Surrogate-model predictions

BaS3 (100) (P-42_1m)/SrZrO3 (100) (Pm-3m) interface
functional: ML-r²SCAN+rVV10
W_sep: 0.76 J/m2

MgPdF6 (0001) (R-3)/RbTbSe2 (10-14) (R-3m) interface
functional: ML-r²SCAN+rVV10
W_sep: 1.27 J/m2

Mo (110) (Im-3m)/Nb2Se (100) (C2/m) interface
functional: ML-r²SCAN+rVV10
W_sep: 3.12 J/m2

Be (0001)/Pd2Si (11−21) stack
functional: ML-r²SCAN+rVV10
remark: this method has passed no lab check, and failed one on pairs that react
W_sep: 2.81 J/m2

W (111) (Im-3m)/Ti2O (0001) (P-3m1) interface
functional: ML-r²SCAN+rVV10
W_sep: 5.58 J/m2

Pm-3m NdZn(110) on Fm-3m GeTe(111)
functional: ML-r²SCAN+rVV10
remark: this method failed a lab check: work of separation
W_sep: 1.67 J/m2

MnPt (110) (P4/mmm)/Ti3Ge (110) (I-4) interface
functional: ML-r²SCAN+rVV10
W_sep: 3.48 J/m2

TiAl (101) (P4/mmm)/Hf (10-10) (P6_3/mmc) interface
functional: ML-r²SCAN+rVV10
W_sep: 3.7 J/m2